In place of calculations or measurements, all entries below give a machine-learned model's estimate of what the named method would yield. Some random noise has been added.

What does ML-r2SCAN give for the segregation energy of an extra Fe atom between lattice sites at the plane of contact between Re (hcp) and Si(111) (remark: an idealized interface)? -3.0 eV.
Applied to an extra Nb atom between lattice sites at the boundary between Si(001) and a film of Rh (remark: an idealized interface), ML-r2SCAN gives the segregation energy (final minus initial energy as the dopant leaves the semiconductor interior for the best interface site) as -2.6 eV.
If ML-r2SCAN is used for N at an interstitial site at the interface of ScPd3 (relaxed from COD 1523568) on Si(111) (remark: an idealized interface), the resulting segregation energy (energy change on moving the dopant from inside the semiconductor to its most stable interface site) is -1.5 eV.
The ML-r2SCAN segregation energy (minimum dopant energy over interface sites minus its energy within the semiconductor) for one H atom in an interstitial position in the interfacial region of Na/Ge(111) (remark: an idealized interface) is -1.71 eV.
Estimated best-site segregation energy for Pt at an interstitial site at the buried interface of NbPt2-covered Si(111) (remark: an idealized interface) (ML-r2SCAN): -1.91 eV.
For TaGe2 (CrSi2 type) on Ge(111) with Ga at a site normally held by Ge at the interface (remark: an idealized interface), the ML-r2SCAN segregation energy (negative when the best interface site is more stable than a site inside the semiconductor) is about -0.56 eV.
This section concerns an interface between BaGe and Si(001) containing the Cu_i defect (remark: an idealized interface), whose bulk-to-interface segregation energy in ML-r2SCAN is about -1.1 eV.
